Au3Tb3GeSb3 [R3c]; ML-DFT (r2SCAN) (remark: 4f levels left out); predicted band gap 0.00 eV
V3Sb/6H-SiC(000-1) Schottky junction; ML-r2SCAN with HSE06 band edges (remark: this method failed a lab check); electron Schottky barrier 1.19 eV
I4/mcm Co2B(101) on R-3c ScBO3(10-14); ML-r2SCAN+rVV10 with HSE06 band edges (remark: this method failed a lab check); electron Schottky barrier 2.19 eV
PbPdLa (210) surface [Pnma]; ML-RPBE; E_ads of CO (RPBE) -0.85 eV
HgBa2F6 [Immm]; ML-DFT (r2SCAN); electron effective mass 0.79 mₑ
film of In(101) on Na2O(111) (antifluorite structure); ML-r2SCAN+rVV10 (remark: this method failed a lab check); work of separation (WoS) 0.55 J m⁻²
rubidium hexafluoroarsenate [R-3m], As-site C; ML-r2SCAN with HSE06 band edges (remark: further charges may be stable); (0/-) CTL above the VBM 4.13 eV
MgPd2Ca2 [C2/c]; ML-DFT (r2SCAN); predicted band gap 0.00 eV
CrPd2 [Fd-3m]; ML-r2SCAN, quasi-harmonic to first order; mean linear thermal expansion coefficient at room temperature from r2SCAN 12.5 ppm/°C
TaNi3 on ZnTe(001); ML-r2SCAN with HSE06 band edges (remark: this method failed a lab check); electron Schottky barrier 1.42 eV
non-crystalline Fe0.78Al0.07B0.15; ML-DFT (r2SCAN) (remark: a learned potential made the glass); formation energy relative to the pure elements 0.02 eV per atom
TiIr3 on SiGe(001); ML-r2SCAN with HSE06 band edges (remark: this method failed a lab check); electron Schottky barrier 0.69 eV
Ag15Y7GdTe18 [P-6m2]; ML-r2SCAN+rVV10; predicted band gap 0.00 eV
copper gallium telluride [I-42d], interstitial Cu; ML-r2SCAN with HSE06 band edges (remark: further charges may be stable); (+/0) CTL above the VBM 1.22 eV
double-layer CdC4N2H4Br2; ML-r2SCAN+rVV10 (remark: this method failed a lab check); interlayer separation energy 0.280 J m⁻²
CuAl2(110)/hexagonal CdS(10-10) contact; ML-r2SCAN+rVV10 with HSE06 band edges (remark: this method failed a lab check); electron Schottky barrier 0.24 eV